Approximate values from a learned model for known or invented materials (not simulated directly):

At the ML-r2SCAN meta-GGA level, SiNi4Bi in Pmmm, #47 shows a modulus of rigidity of 44.0 GPa. At the ML-r²SCAN+rVV10 level, RbIO3 (11-20) with an Al (111) overlayer (remark: this method failed a lab check) shows a work of separation per unit area of 2.07 J/m^2. According to ML-DD-RSH-CAM, the point defect Si(Ga) in GaSb in F-43m, #216 (remark: further charges may be stable) has a donor level (0/1+) above Ev of 0.96 eV. At the ML-r2SCAN meta-GGA level, Ca2MgPd6 in P-3m1, #164 shows an incompressibility of 102 GPa. According to ML-r2SCAN meta-GGA, Li4MgCr3O12 in P21, #4 has a predicted bandgap energy of 2.75 eV. According to ML-DFT (PBEsol), Lu2InSi2 (100) in P4/mbm, #127 has a surface energy per unit area of 1.11 J/m^2. At the ML-HSE06 hybrid DFT level, the point defect Sr(i) in SrAgP in P-62m, #189 (remark: further charges may be stable) shows a donor level (0/1+) above Ev of 0.31 eV. According to ML-r2SCAN meta-GGA, Li3ReH8 in I-42m, #121 has a modulus of rigidity of 26.7 GPa.